{"compound": "Mg2CrV3O11", "space_group": "P-1", "method": "ML-r2SCAN", "magnetisation [T]": 0.08}
{"compound": "monoclinic Y₂Sr₃In₂", "space_group": "C2/m", "method": "ML-r2SCAN", "least unscreened plasma energy over polarisations [eV]": 1.2}